C<sub>24</sub>H<sub>32</sub>N<sub>2</sub>O<sub>4</sub> [P-1]
functional: ML-r²SCAN+rVV10
bulk modulus B: 13.2 GPa

Mn<sub>3</sub>V<sub>2</sub>O<sub>8</sub> [R32]
functional: ML-r²SCAN+U
m<sub>e</sub>*: 6.7 mₑ

I41/amd MoB(001) on Pm-3m Ca3PN(100), fit 4
functional: ML-r²SCAN+rVV10 with HSE06 band edges
remark: this method failed a lab check
Φ<sub>Bn</sub>: 1.29 eV

Mg<sub>3</sub>Mo<sub>3</sub>O<sub>8</sub> [C2/m]
functional: ML-r²SCAN+U and HSE06
high-frequency dielectric constant: 4.69

Ca<sub>2</sub>SiO<sub>4</sub> [P2<sub>1</sub>/c]
functional: ML-r2SCAN
high-frequency dielectric constant: 3.05

interface of GaAs<sub>0.0625</sub>Sb<sub>0.9375</sub> with AlAs<sub>0.1875</sub>Sb<sub>0.8125</sub> on a (001) GaSb substrate
functional: ML-HSE06 + spin-orbit coupling
remark: this method failed a lab check
E<sub>c</sub>(AlAs<sub>0.1875</sub>Sb<sub>0.8125</sub>) - E<sub>c</sub>(GaAs<sub>0.0625</sub>Sb<sub>0.9375</sub>): 0.44 eV

C<sub>7</sub>H<sub>10</sub>S<sub>2</sub> (0 1 0) [Fdd2], from the bulk band edges
functional: ML-r²SCAN+rVV10
ionization potential: 4.96 eV

amorphous Ge<sub>39</sub>S<sub>10</sub>Se<sub>51</sub>
functional: ML-r²SCAN+rVV10
remark: a learned potential made the glass
density (d): 4.27 g/cm³

amorphous Ge<sub>7</sub>S<sub>8</sub>Sb<sub>30</sub>Te<sub>55</sub>
functional: ML-r²SCAN+rVV10
remark: a learned potential made the glass
formation energy per atom: -0.01 eV per atom

BaPtSi [P2<sub>1</sub>/c]
functional: ML-r2SCAN
shear modulus: 26.5 GPa

CdSnO<sub>2</sub>(OH)<sub>2</sub> [C2/m]
functional: ML-PBE0
high-frequency dielectric constant: 3.28

Ta<sub>7</sub>Zn<sub>2</sub>Co<sub>7</sub>AgIr<sub>8</sub> [C2/m], interstitial Ir diffusion, path: the easiest
functional: ML-r²SCAN on a learned potential's paths
migration barrier E<sub>m</sub>: 0.94 eV